Estimated by a model fitted to DFT

estimated r2SCAN+rVV10 run on orthorhombic YFeO₃(110)/orthorhombic Sr₂Si(100) finished: ideal work of separation (W_sep) = 2.31 J/m2
estimated r2SCAN+rVV10 run on P63/mmc AuSn(10-11) on P63/m PrBr3(11-20) (remark: this method failed a lab check: work of separation) finished: ideal work of separation (W_sep) = 0.35 J/m2
estimated r2SCAN+rVV10 run on rhombohedral HgIn(10-14)/hexagonal AuSn(10-11) finished: ideal work of separation (W_sep) = 1.43 J/m2
estimated r2SCAN+rVV10 run on hexagonal Ti(0001)/CsCl-type TmTl(111) finished: ideal work of separation (W_sep) = 2.73 J/m2
estimated r2SCAN+rVV10 run on P21/c MoO2(10-1) on P4/mmm CoPt(100) finished: ideal work of separation (W_sep) = 2.1 J/m2
estimated r2SCAN+rVV10 run on orthorhombic Pd₃S(110)/C15 LuIr₂(111) finished: ideal work of separation (W_sep) = 3.81 J/m2
estimated r2SCAN+rVV10 run on tetragonal TiAl(110)/orthorhombic PtF₄(010) (remark: this method failed a lab check: work of separation) finished: ideal work of separation (W_sep) = 5.58 J/m2
estimated r2SCAN+rVV10 run on Cu(001) on KBr(110) (remark: this method failed a lab check: a work of adhesion's change between two substrates) finished: separation work = 0.49 J/m2
estimated r2SCAN+rVV10 run on tetragonal Sr₃Ti₂O₇(001)/tetragonal WO₃(001) finished: ideal work of separation (W_sep) = 0.47 J/m2
estimated r2SCAN+rVV10 run on Ir(001) on YSi(010) (CrB structure) (remark: this method has passed no lab check, and failed one on pairs that react) finished: separation work = 4.02 J/m2
estimated r2SCAN+rVV10 run on hexagonal LaSeF(10-10)/tetragonal Ba₂SnO₄(001) finished: ideal work of separation (W_sep) = 0.76 J/m2
estimated r2SCAN+rVV10 run on trigonal Rb₂PtC₂(10-10)/TiSi2-type RuAl₂(101) finished: ideal work of separation (W_sep) = 0.47 J/m2
estimated r2SCAN+rVV10 run on trigonal ZrTe₂(0001)/rhombohedral Tl₂O(0001) (remark: this method failed a lab check: work of separation) finished: ideal work of separation (W_sep) = 0.33 J/m2
estimated r2SCAN+rVV10 run on cubic KMgF₃(110)/tetragonal BaO₂(001) finished: ideal work of separation (W_sep) = 0.5 J/m2
estimated r2SCAN+rVV10 run on P-3m1 SiTe2(0001) on R-3m GeSb2Te4(0001) (remark: this method failed a lab check: work of separation) finished: ideal work of separation (W_sep) = 0.25 J/m2
estimated r2SCAN+rVV10 run on B20 PdGa(111)/α-MoGe₂(100) finished: ideal work of separation (W_sep) = 2.91 J/m2
estimated r2SCAN+rVV10 run on C15 YRh₂(100)/monoclinic TaSb₂(10-1) finished: ideal work of separation (W_sep) = 2.27 J/m2
estimated r2SCAN+rVV10 run on hexagonal Hf₂S(10-10)/orthorhombic As₂SO₆(001) (remark: this method failed a lab check: work of separation) finished: ideal work of separation (W_sep) = 1.1 J/m2
estimated r2SCAN+rVV10 run on cubic YZn(111)/zinc-blende AlSb(100) (remark: this method failed a lab check: work of separation) finished: ideal work of separation (W_sep) = 2.43 J/m2
estimated r2SCAN+rVV10 run on tetragonal MoSi₂(101)/tetragonal AuI(001) (remark: this method failed a lab check: work of separation) finished: ideal work of separation (W_sep) = 0.67 J/m2
estimated r2SCAN+rVV10 run on hcp Lu(10-11)/cubic PbTe(100) (remark: this method failed a lab check: work of separation) finished: ideal work of separation (W_sep) = 2.26 J/m2
estimated r2SCAN+rVV10 run on TiN(001) on RuO₂(101) (remark: this method has passed no lab check, and failed one on pairs that react) finished: separation work = 2.51 J/m2
estimated r2SCAN+rVV10 run on tetragonal Pd₄Se(110)/δ-Ni₂Si(101) finished: ideal work of separation (W_sep) = 3.72 J/m2
estimated r2SCAN+rVV10 run on cubic Ca(111)/cubic Pd₃Sn(111) finished: ideal work of separation (W_sep) = 2.51 J/m2
estimated r2SCAN+rVV10 run on P42/mnm FeGa3(001) on Pa-3 PtAs2(100) finished: ideal work of separation (W_sep) = 2.18 J/m2
estimated r2SCAN+rVV10 run on Fd-3m Ge(110) on Pnma GdScO3(001) finished: ideal work of separation (W_sep) = 1.5 J/m2
estimated r2SCAN+rVV10 run on I4/m Nb5Te4(110) on Im-3m Mo(110) finished: ideal work of separation (W_sep) = 2.21 J/m2
estimated r2SCAN+rVV10 run on cubic YH₂(111)/fcc Th(100) finished: ideal work of separation (W_sep) = 1.59 J/m2
estimated r2SCAN+rVV10 run on half-Heusler TaRuSb(110)/rhombohedral Ba₂NF(10-14) finished: ideal work of separation (W_sep) = 1.48 J/m2
estimated r2SCAN+rVV10 run on cubic YbHg(111)/1T-PtTe₂(0001) finished: ideal work of separation (W_sep) = 1.42 J/m2
estimated r2SCAN+rVV10 run on zinc-blende ZnTe(110)/rhombohedral RbSmO₂(10-14) finished: ideal work of separation (W_sep) = 0.46 J/m2
estimated r2SCAN+rVV10 run on CrB-type TaB(001)/cubic BaSnO₃(100) (remark: this method failed a lab check: work of separation) finished: ideal work of separation (W_sep) = 3.16 J/m2